Surrogate-model predictions

ML-estimated DFT-HSE06 gives As at the O position adjacent to Ta at the Si position in hafnon (HfO₄Si) (remark: shallow levels aren't counted) a transition level above valence band (+2/+1) of 2.32 eV.